Machine-learning estimates, not calculations

With ML-r²SCAN+rVV10, we obtain for A15 Nb3Au (110) deposited on C-type Dy2O3 (110) (remark: this method failed a lab check: work of separation) a work of separation of 2.4 J/m². Calculations on P63/mmc Mo2GaC(0001) on P21212 Pd7Se4(110) with ML-r²SCAN+rVV10 yield a work of separation of 3.6 J/m². Calculations on tetragonal MnAl (001) deposited on CsCl-type ThTe (111) with ML-r²SCAN+rVV10 yield a work of separation of 2.4 J/m². Calculations on orthorhombic ScSi (111) deposited on cubic MgPd (111) with ML-r²SCAN+rVV10 yield a work of separation of 2.5 J/m². With ML-r²SCAN+rVV10, we obtain for hexagonal Be (0001) deposited on orthorhombic InGaN2 (100) [wurtzite (11-20)] (remark: this method failed a lab check: work of separation) a work of separation of 2.2 J/m². Calculations on cubic SnF3 (100) deposited on tetragonal BiOI (001) with ML-r²SCAN+rVV10 yield a work of separation of 0.2 J/m². Calculations on monoclinic TaS3 (10-1) deposited on cubic MgPd (110) with ML-r²SCAN+rVV10 yield a work of separation of 0.9 J/m². Calculations on P63/mmc Ru(0001) on I4/mcm Hf2Si(211) with ML-r²SCAN+rVV10 yield a work of separation of 4.8 J/m². Calculations on Pm-3m ScAl3(110) on I-42d ZnGeAs2(101) with ML-r²SCAN+rVV10 (remark: this method failed a lab check: work of separation) yield a work of separation of 1.6 J/m². With ML-r²SCAN+rVV10, we obtain for tetragonal TiGa3 (101) deposited on α2-Ti3Al (10-10) a work of separation of 3.8 J/m². Calculations on B2 VTc (110) deposited on cubic YZn (100) with ML-r²SCAN+rVV10 yield a work of separation of 3.5 J/m². With ML-r²SCAN+rVV10, we obtain for hexagonal Nb2AlC (0001) deposited on fcc Rh (100) a work of separation of 6.5 J/m². Calculations on Cmcm FeAl6(111) on P63/mmc Mg(0001) with ML-r²SCAN+rVV10 yield a work of separation of 1.5 J/m². Calculations on cubic V3Sb (111) deposited on D03 Fe3Si (111) with ML-r²SCAN+rVV10 yield a work of separation of 5.4 J/m². Calculations on hexagonal V2AlC (0001) deposited on 413 MAX phase AlTi4N3 (0001) with ML-r²SCAN+rVV10 yield a work of separation of 5.6 J/m². With ML-r²SCAN+rVV10, we obtain for cubic HoTl (100) deposited on rhombohedral Ti2O3 (01-12) a work of separation of 2.8 J/m². With ML-r²SCAN+rVV10, we obtain for fcc Cu (100) deposited on trigonal Ag2F (01-11) a work of separation of 2 J/m². With ML-r²SCAN+rVV10, we obtain for hexagonal ZnO (10-10) deposited on orthorhombic Cs2S3 (110) a work of separation of 0.4 J/m². Calculations on Fd-3m HfMo2(110) on Fm-3m Cs2ZrCl6(110) with ML-r²SCAN+rVV10 (remark: this method failed a lab check: work of separation) yield a work of separation of 0.9 J/m². Calculations on α-Ga (100) deposited on fcc Cu (111) with ML-r²SCAN+rVV10 yield a work of separation of 2.5 J/m². With ML-r²SCAN+rVV10, we obtain for F-43m BN(111)B on R-3c InF3(0001) a work of separation of 2.4 J/m². Calculations on cubic BeS (110) deposited on rhombohedral MgTiO3 (0001) with ML-r²SCAN+rVV10 yield a work of separation of 0.4 J/m². With ML-r²SCAN+rVV10, we obtain for P4/nmm ZrSiS(001) on Fm-3m HfB12(100) a work of separation of 1.6 J/m². Calculations on rhombohedral NdAlO3 (10-14) deposited on monoclinic Lu2WO6 (001) with ML-r²SCAN+rVV10 yield a work of separation of 2.6 J/m².